Rough figures, taken from calculations and perturbed at random.

Approximate HSE06 hybrid DFT metastable (2+/+) CTL above the VBM for H in an interstitial position adjacent to H in an interstitial position ($\mathrm{H_{i}}$–$\mathrm{H_{i}}$) in β-Si$_3$N$_4$ (P6$_3$/m, #176): about 4.58 eV.
The approximate HSE06 hybrid DFT functional places the metastable (2-/3-) CTL above the VBM for substitutional Y on the Zr site adjacent to substitutional Ge on the Zr site ($\mathrm{Y_{Zr}}$–$\mathrm{Ge_{Zr}}$) in monoclinic ZrO$_2$ (P2$_1$/c, #14) at about 3.74 eV.
Within the approximate PBE0 approximation, the metastable (2+/+) CTL above the VBM for Sr on Hf's site next to a vacancy of O in HfO2 (Pca21) (remark: the host may rearrange around Sr_Hf–v_O(+2)) takes the value 1.2 eV.
For Si vacancy in α-quartz SiO2 (P3221) (remark: the host may rearrange around v_Si(-2)), the approximate r2SCAN meta-GGA metastable (-/2-) CTL above the VBM is about 3.2 eV.
In the case of a Zn vacancy adjacent to substitutional Al on the Zn site ($\mathrm{V_{Zn}}$–$\mathrm{Al_{Zn}}$) in monoclinic InGaZnO$_4$ (P2/m, #10, an ordered alloy) (remark: the host may rearrange around Al_Zn–v_Zn(+2); a lower state of Al_Zn–v_Zn(+2) may be missing), the metastable (2+/+) CTL above the VBM from approximate r2SCAN meta-GGA is -0.12 eV.
For substitutional Y on the Zr site adjacent to substitutional Sc on the Zr site ($\mathrm{Y_{Zr}}$–$\mathrm{Sc_{Zr}}$) in monoclinic ZrO$_2$ (remark: the host may rearrange around Sc_Zr–Y_Zr(0)), approximate HSE06 hybrid DFT gives the metastable (0/-) CTL above the VBM as about 2.2 eV.
[approximate r2SCAN meta-GGA] The metastable (4+/3+) CTL above the VBM for substitutional S on the O site adjacent to substitutional Hf on the Ga site ($\mathrm{S_{O}}$–$\mathrm{Hf_{Ga}}$) in β-Ga$_2$O$_3$ (C2/m, #12) is about -0.35 eV.
Applied to H in an interstitial position adjacent to substitutional C on the O site ($\mathrm{H_{i}}$–$\mathrm{C_{O}}$) in bixbyite In$_2$O$_3$ (Ia$\bar{3}$, #206) (remark: the host may rearrange around C_O–H_i(+5); C_O–H_i(+5) may not be converged), approximate HSE06 hybrid DFT gives the metastable (6+/5+) CTL above the VBM as about 1.33 eV.
Question: For substitutional Ga on the Hf site adjacent to substitutional Ga on the Hf site ($\mathrm{Ga_{Hf}}$–$\mathrm{Ga_{Hf}}$) in monoclinic HfZrO$_4$ (Pc, #7, an ordered alloy), what is the metastable (-/2-) CTL above the VBM in approximate r2SCAN meta-GGA? Answer: about 0.17 eV.
Estimated metastable (5+/4+) CTL above the VBM for substitutional Ti on the Hf site adjacent to substitutional N on the O site ($\mathrm{Ti_{Hf}}$–$\mathrm{N_{O}}$) in ferroelectric orthorhombic HfO$_2$ (remark: the host may rearrange around N_O–Ti_Hf(+5)) (approximate r2SCAN meta-GGA): 0.75 eV.
Evaluating the metastable (0/-) CTL above the VBM for substitutional F on the O site adjacent to substitutional F on the O site ($\mathrm{F_{O}}$–$\mathrm{F_{O}}$) in alpha-quartz SiO$_2$ with approximate r2SCAN meta-GGA gives 7.1 eV.
For the metastable (-/2-) CTL above the VBM of substitutional Mg on the Ti site adjacent to substitutional Al on the Ti site ($\mathrm{Mg_{Ti}}$–$\mathrm{Al_{Ti}}$) in tetragonal SrTiO$_3$ (remark: sensitive to the host's soft mode; the perfect host can distort, which the reference lacks), approximate r2SCAN meta-GGA yields 0.18 eV.
Modelling an O vacancy adjacent to substitutional C on the O site ($\mathrm{V_{O}}$–$\mathrm{C_{O}}$) in monoclinic HfZrO$_4$ (Pc, #7, an ordered alloy) with approximate r2SCAN meta-GGA, one finds that the metastable (-/2-) CTL above the VBM is about 3.6 eV.
